These calculated values have been blurred a little, so none is exact

formula	space group	system	functional	remark	result
alpha-Al2O3	R-3c	Ga on Al's site next to Zn on Al's site	approximate DFT-HSE06	-	E_bind for Ga_Al^0 + Zn_Al^1- -> (Ga_Al–Zn_Al)^1- (positive if bound) 0.05 eV
diamond cubic Si	Fd-3m, no. 227	nearest-neighbor V_Si–H_i pair	approximate DFT-HSE06	-	E_bind for V_Si^1- + H_i^1+ -> (V_Si–H_i)^0 (positive if bound) 2.47 eV
baddeleyite-type HfO2	-	nearest-neighbor In_Hf–Sn_Hf pair	approximate DFT-HSE06	-	E_bind for neutral defects (positive if bound) 0.03 eV
c-BN	-	nearest-neighbor V_N–H_i pair	approximate DFT-HSE06	v_N–H_i can rearrange into a lower defect; v_N can rearrange into a lower defect	E_bind for neutral defects (positive if bound) 4.95 eV
monoclinic ZrO2	-	nearest-neighbor F_O–Nb_Zr pair	approximate DFT-HSE06	-	E_bind for n-type limit, E_F = E_c (positive if bound) -0.02 eV
3C-SiC	F-43m	vacancy of Si next to interstitial H	approximate DFT-HSE06	v_Si–H_i can rearrange into a lower defect; v_Si can rearrange into a lower defect	E_bind for neutral defects (positive if bound) 4.44 eV
2H-WSe2	-	nearest-neighbor Re_W–V_Se pair	approximate DFT-HSE06	the donor level of Re_W is probably too deep	E_bind for Re_W^0 + V_Se^1- -> (Re_W–V_Se)^1- (positive if bound) 1.27 eV
indium gallium zinc oxide InGaZnO4	P2/m, no. 10	nearest-neighbor Sn_Ga–V_In pair, ordered arrangement of the alloy atoms	approximate DFT-HSE06	the host may rearrange around Sn_Ga–v_In(+1); Sn_Ga–v_In can rearrange into a lower defect; the host may rearrange around v_In(0)	E_bind for Sn_Ga^1+ + V_In^0 -> (Sn_Ga–V_In)^1+ (positive if bound) 0.77 eV
cubic GaP	-	nearest-neighbor N_P–V_P pair	approximate DFT-HSE06	N_P–v_P(-3) can rearrange into a lower defect; N_P–v_P can rearrange into a lower defect; v_P(-3) can rearrange into a lower defect; v_P can rearrange into a lower defect; a lower state of v_P(-3) may be missing	E_bind for N_P^0 + V_P^3- -> (N_P–V_P)^3- (positive if bound) 0.56 eV
β-Ga2O3	C2/m	Si on Ga's site next to Sn on Ga's site	approximate DFT-HSE06	-	E_bind for neutral defects (positive if bound) 0.39 eV
wurtzite AlN	P63mc	C on N's site next to O on N's site	approximate DFT-HSE06	-	E_bind for C_N^1+ + O_N^1+ -> (C_N–O_N)^2+ (positive if bound) -0.38 eV
hexagonal GaN	-	nearest-neighbor Ca_Ga–F_i pair	approximate DFT-HSE06	Ca_Ga–F_i(+1) can rearrange into a lower defect; Ca_Ga–F_i can rearrange into a lower defect; F_i can rearrange into a lower defect	E_bind for Ca_Ga^0 + F_i^1+ -> (Ca_Ga–F_i)^1+ (positive if bound) 0.67 eV
wurtzite ZnO	-	nearest-neighbor Mg_Zn–Na_Zn pair	approximate DFT-HSE06	a level of Na_Zn may be missing	E_bind for E_F = E_v + E_g/2 (positive if bound) -0.25 eV
α-quartz SiO2	P3221, no. 154	nearest-neighbor Hf_Si–F_i pair	approximate DFT-HSE06	Hf_Si–F_i(+1) can rearrange into a lower defect; Hf_Si–F_i can rearrange into a lower defect; the host may rearrange around Hf_Si–F_i(+1); F_i(+1) can rearrange into a lower defect; F_i can rearrange into a lower defect	E_bind for Hf_Si^0 + F_i^1+ -> (Hf_Si–F_i)^1+ (positive if bound) 0.92 eV
zincblende InP	-	nearest-neighbor Mg_In–S_P pair	approximate DFT-HSE06	-	E_bind for E_F = E_v + E_g/2 (positive if bound) 1 eV
cubic Y2O3	-	nearest-neighbor Ca_Y–H_i pair	approximate DFT-HSE06	-	E_bind for Ca_Y^0 + H_i^1+ -> (Ca_Y–H_i)^1+ (positive if bound) 0.39 eV
ordered Hf0.5Zr0.5O2	Pc, no. 7	nearest-neighbor C_O–Y_Hf pair, ordered arrangement of the alloy atoms	approximate DFT-HSE06	-	E_bind for n-type limit, E_F = E_c (positive if bound) -0.67 eV
zincblende AlAs	F-43m, no. 216	nearest-neighbor V_Al–H_i pair	approximate DFT-HSE06	v_Al–H_i can rearrange into a lower defect; v_Al can rearrange into a lower defect	E_bind for neutral defects (positive if bound) 3.21 eV
rutile SnO2	P42/mnm, no. 136	nearest-neighbor Al_Sn–Ga_Sn pair	approximate DFT-HSE06	-	E_bind for Al_Sn^0 + Ga_Sn^1- -> (Al_Sn–Ga_Sn)^1- (positive if bound) 0.34 eV
ZB GaAs	-	nearest-neighbor Cu_Ga–Li_i pair	approximate DFT-HSE06	-	E_bind for p-type limit, E_F = E_v (positive if bound) 0.34 eV
rocksalt MgO	-	nearest-neighbor F_O–Li_Mg pair	approximate DFT-HSE06	-	E_bind for neutral defects (positive if bound) 7.14 eV
diamond (C)	-	nearest-neighbor S_C–C_i pair	approximate DFT-HSE06	the host may rearrange around S_C–C_i(0)	E_bind for E_F = E_v + E_g/2 (positive if bound) 5.01 eV
bixbyite In2O3	Ia-3	Si on In's site next to Si on In's site	approximate DFT-HSE06	-	E_bind for E_F = E_v + E_g/2 (positive if bound) 0.78 eV
beta-Si3N4	-	nearest-neighbor B_Si–V_N pair	approximate DFT-HSE06	B_Si–v_N(-2) has rearranged away from the named sites	E_bind for B_Si^1- + V_N^1- -> (B_Si–V_N)^2- (positive if bound) -0.72 eV